# Surrogate-model predictions for known or invented materials (not first-principles results)

Crystal & Symmetry & Functional & Conduction-band spin-splitting coefficient α [eV Å] \\
\hline
C22H12S2 & P1 & ML-r2SCAN + SOC & 0.0501 \\
Ba2Tb2O5 & Pbcn, orthorhombic & ML-r2SCAN + SOC & 0.0000 \\
C9H24Cl2N2O & P-1 & ML-r2SCAN + SOC & 0.0000 \\
yttrium niobate & I41/a, tetragonal & ML-r2SCAN + SOC & 0.0000 \\
Cs2NaYBr6 & F-43m, cubic & ML-r2SCAN + SOC & 0.0065 \\
GeTa2O7 & Ibam & ML-r2SCAN + SOC & 0.0000 \\
NO(CrO4) & P-1, triclinic & ML-r2SCAN + SOC & 0.0000 \\
Cs2Zn2O3 & C2/m, monoclinic & ML-r2SCAN + SOC & 0.0000 \\
Tl2HfO3 & F-43m, cubic & ML-r2SCAN + SOC & 0.1423 \\
Ca2Ru2O6(O2) & Cmcm & ML-r2SCAN + SOC & 0.0000 \\
Al2Sn2O7 & C2/c, monoclinic & ML-r2SCAN + SOC & 0.0000 \\
WC3S2O3 & P21/m, monoclinic & ML-r2SCAN + SOC & 0.0000 \\